Machine-learning estimates for materials that may not exist (not calculations)

A dilute Au solute in Ti (P6/mmm) was studied in ML-r2SCAN, where its solution enthalpy referenced to the pure solute element equals -0.90 eV.
Within ML-r²SCAN+rVV10, Ti in dilute solid solution in Sb (R-3m) is found to have a solution enthalpy referenced to the pure solute element of 0.70 eV.
Se in dilute solid solution in Mo was studied in ML-r2SCAN, where its solution enthalpy referenced to the pure solute element equals 1.50 eV.
Within ML-r²SCAN+rVV10, Al in dilute solid solution in P (R-3m) is found to have a solution enthalpy referenced to the pure solute element of 0.09 eV.
Mg in dilute solid solution in Zr (P6/mmm) was studied in ML-r2SCAN, where its solution enthalpy referenced to the pure solute element equals 0.26 eV.
Zn in dilute solid solution in Ru (P6_3/mmc) was studied in ML-r2SCAN, where its solution enthalpy referenced to the pure solute element equals 0.47 eV.
Within ML-r2SCAN, Au in dilute solid solution in Rh is found to have a solution enthalpy referenced to the pure solute element of 0.79 eV.
Within ML-r2SCAN, a dilute Ta solute in Sn (I41/amd) is found to have a solution enthalpy referenced to the pure solute element of 2.21 eV.
Ga in dilute solid solution in Zn (Im-3m) was studied in ML-r2SCAN, where its solution enthalpy referenced to the pure solute element equals 0.19 eV.
Within ML-r²SCAN+rVV10, Zr in dilute solid solution in 9R Cu is found to have a solution enthalpy referenced to the pure solute element of 0.79 eV.
Within ML-r2SCAN, Ta in dilute solid solution in Sc (P6_3/mmc) is found to have a solution enthalpy referenced to the pure solute element of 0.86 eV.
Within ML-r²SCAN+rVV10, Si in dilute solid solution in Bi (R-3m) is found to have a solution enthalpy referenced to the pure solute element of 1.23 eV.
Within ML-r2SCAN, Cu in dilute solid solution in Hf (P6_3/mmc) is found to have a solution enthalpy referenced to the pure solute element of 0.66 eV.
A dilute Al solute in Mn (Im-3m) was studied in ML-r2SCAN, where its solution enthalpy referenced to the pure solute element equals -0.74 eV.